Properties predicted by machine learning for known or invented materials (not simulated directly):

Q: What does ML-r2SCAN+U+rVV10 give for rubidium manganese gallium chloride (RbMnGaCl4) [P4/mmm, tetragonal]?
A: The average electron effective mass is 0.74 m₀.

Task: estimate the ML-r2SCAN, without spin-orbit coupling, over all directions result for HgK2GeS4 [Pmn21, orthorhombic].
Answer: average electron effective mass 0.37 m₀

Task: estimate the ML-r2SCAN+rVV10 result for C9H15N3O [P1, triclinic].
Answer: average electron effective mass 5.2 m₀

Task: estimate the ML-r2SCAN+U result for Ni3OF5 [Amm2].
Answer: average electron effective mass 11.8 m₀

Task: estimate the ML-r2SCAN+rVV10 result for Nb4Ta2Sr6Ba3S24 [R-3m, rhombohedral].
Answer: average electron effective mass 0.87 m₀

Q: What does ML-r2SCAN+rVV10 give for BiGeTe2I [R3m, rhombohedral]?
A: The average electron effective mass is 0.233 m₀.

Task: estimate the ML-r2SCAN result for Cd3TeO5 [P-1, triclinic].
Answer: average electron effective mass 0.70 m₀

Q: What does ML-r2SCAN+rVV10 give for Mg11InSb9 [Iba2]?
A: The average electron effective mass is 0.45 m₀.

Task: estimate the ML-r2SCAN result for intermetallic Ta2RuPtSn2 [I-42d, tetragonal].
Answer: average electron effective mass 0.48 m₀

Q: What does ML-r2SCAN give for PbZn2CaK4F12 [Fm-3m, cubic]?
A: The average electron effective mass is 0.94 m₀.

Task: estimate the ML-r2SCAN result for Al4LaLiSi3C7 [P1, triclinic].
Answer: average electron effective mass 0.53 m₀

Task: estimate the ML-r2SCAN+rVV10 result for RbTlY2S4 [P-6m2].
Answer: average electron effective mass 0.90 m₀